Surrogate-model predictions

I4/m Nb5Te4(100) on F-43m CdSe(110) was studied in ML-r2SCAN+rVV10 (remark: this method failed a lab check: work of separation), where its separation work equals 0.23 J m⁻².

Within ML-r2SCAN+rVV10, barium ditelluride (112) (I4/mcm) with a sodium bifluoride (01-12) (R-3m) overlayer is found to have a separation work of 0.38 J m⁻².